Surrogate-model predictions

| compound | symmetry | case | theory | result |
|---|---|---|---|---|
| monoclinic HfO2 | P21/c | Se on O's site next to a vacancy of Hf | estimated HSE06 | pair binding energy at total charge +4 7.69 eV |
| ZrSiO4 | I41/amd | complex of the V_O defect and Se occupying one O site at nearest-neighbour separation | surrogate HSE06 | energy lowering upon pairing, Se_O(0) + v_O(0) → Se_O–v_O(0) 0.61 eV |
| ZnTe | F-43m | single Fe interstitial and Sc at a site normally held by Zn side by side | estimated HSE06 | binding energy (positive if they attract) (between neutral defects) 0.27 eV |
| 4H-SiC | - | S substituting for C as a nearest neighbour of S on the C sublattice | ML-estimated HSE06 | stabilization energy of the pair in S_C(+1) + S_C(+1) → S_C–S_C(+2) 0.28 eV |
| wurtzite GaN | - | nearest-neighbor pair of a Hf atom occupying a Ga site and a F atom occupying a N site | ML-estimated HSE06 | binding energy with pair and constituents neutral 0.52 eV |
| wurtzite BeO | - | interstitial Co atom directly beside a single Ca atom replacing Be | ML-predicted HSE06 | energy lowering upon pairing, Ca_Be(0) + Co_i(+2) → Ca_Be–Co_i(+2) 0.25 eV |
| bixbyite In2O3 | Ia-3 | first-neighbour pair formed by a single Se atom replacing O and Be on the In sublattice | ML-estimated HSE06 | charge-conserving binding energy for Be_In(-1) + Se_O(+2) → Be_In–Se_O(+1) 2.25 eV |
| rhombohedral LaAlO3 | R-3c | interstitial K next to interstitial Ni | ML-predicted HSE06 | energy lowering upon pairing, K_i(+1) + Ni_i(+2) → K_i–Ni_i(+3) -0.14 eV |
| corundum (Al2O3) | - | complex of La occupying one Al site and Li at a site normally held by Al at nearest-neighbour separation | ML-estimated HSE06 | complex binding energy with E_F at the conduction band's bottom 0.29 eV |
| beta-Si3N4 | P63/m | Hf-on-Si substitution and the Te_N substitutional defect side by side | estimated HSE06 | pair binding energy (Hf_Si(0) + Te_N(+1) → Hf_Si–Te_N(+1)) 0.3 eV |
| zinc-blende InP | - | Mo_In substitution next to a missing phosphorus atom | surrogate HSE06 | complex binding energy for total charge +3 0.06 eV |
| α-quartz SiO2 | - | rhenium atom occupying a silicon site paired with scandium in place of one silicon atom | ML-predicted HSE06 | complex binding energy, Re_Si(+1) + Sc_Si(-1) → Re_Si–Sc_Si(0) 1.25 eV |
| CuAu-type InGaAs2 | - | B_Ga-Mo_Ga complex, an ordered alloy | surrogate HSE06 | binding energy (positive if they attract) (B_Ga(0) + Mo_Ga(+1) → B_Ga–Mo_Ga(+1)) -0.01 eV |
| rutile GeO2 | P42/mnm | Br on O's site next to Sr on Ge's site | ML-predicted HSE06 | binding energy (positive if they attract) (between neutral defects) 3.85 eV |
| tetragonal SrTiO3 | - | Ca_Ti-F_i pair | ML-predicted HSE06 | binding energy when E_F lies at the host's own trapped hole's level 0.46 eV |
| rutile SnO₂ | P4₂/mnm | defect pair of a vanadium interstitial and a Zn-on-Sn substitution | surrogate DFT-HSE06 | complex binding energy ((Zn_{Sn}–vanadiumᵢ)•• formed from Zn_{Sn}′ + vanadiumᵢ•••, energy released on pairing) 2.8 eV |
| HfZrO4 | Pc | substitutional K on the Zr site directly beside a vacancy on the O sublattice, an ordered alloy | estimated HSE06 | reaction energy gain for K_Zr(-1) + v_O(+2) → K_Zr–v_O(+1) 1.9 eV |
| 2H-AlN | - | C at a site normally held by N paired with one Fe atom in place of a host Al atom at nearest-neighbour distance | ML-estimated HSE06 | complex binding energy for total charge 0 0.88 eV |
| ZB GaAs | - | Cd on the Ga sublattice directly beside F occupying one As site | ML-estimated HSE06 | binding energy (positive if they attract) (between neutral defects) 1.79 eV |
| cubic BAs | F-43m | Si in place of one As atom paired with a F_i interstitial | estimated HSE06 | binding energy (attraction positive) for Si_As(-1) + F_i(+1) → Si_As–F_i(0) 1.19 eV |
| zinc-blende SiGe | F-43m | complex of a single O atom replacing Ge and Mg at a site normally held by Ge at nearest-neighbour separation, an ordered alloy | ML-estimated HSE06 | charge-neutral pair binding energy 2.1 eV |
| bixbyite Sc2O3 | - | Al at a Sc site next to a Na interstitial | ML-HSE06 | energy lowering upon pairing, Al_Sc(+1) + Na_i(+1) → Al_Sc–Na_i(+2) 0.23 eV |
| Cu2O | Pn-3m | Fe_Cu substitution next to a Nb_Cu substitution | surrogate HSE06 | energy released by the reaction Fe_Cu(0) + Nb_Cu(0) → Fe_Cu–Nb_Cu(0) 0.42 eV |
| c-BN | - | complex of a Be atom occupying a B site and interstitial Cr | estimated HSE06 | binding energy (positive if they attract) (Be_B(-1) + Cr_i(+1) → Be_B–Cr_i(0)) 1.31 eV |
| Si-I | - | Be at a site normally held by Si and an extra Cl atom between lattice sites on neighbouring sites | ML-estimated HSE06 | binding energy (positive if they attract) (Fermi level at the valence band's top) 1.55 eV |
| cubic Y2O3 | Ia-3 | Be_Y-Cl_i complex | ML-estimated HSE06 | pair binding energy at total charge -2 0.41 eV |
| monoclinic ZrO2 | - | Ta replacing a Zr atom next to an extra, interstitial Na atom | ML-predicted HSE06 | binding energy of the -1 complex 0.32 eV |
| rock-salt MgO | - | Cu on Mg's site next to interstitial Ni | ML-estimated HSE06 | neutral complex dissociation energy 1.73 eV |
| wurtzite ZnO | - | substitutional Sc on the Zn sublattice next to a missing O atom | surrogate HSE06 | binding energy, neutral complex from neutral partners -0.37 eV |
| zinc-blende ZnS | F-43m | nearest-neighbor pair of substitutional Sc on the Zn sublattice and P at a S site | surrogate HSE06 | binding energy, neutral complex from neutral partners 3.21 eV |
| hexagonal La2O3 | - | Cu on La's site next to Zr on La's site | ML-predicted HSE06 | complex binding energy for total charge -1 0.59 eV |
| diamond | - | Al on C's site next to Se on C's site | estimated HSE06 | fixed-charge binding energy for Al_C(-1) + Se_C(+2) → Al_C–Se_C(+1) 2.48 eV |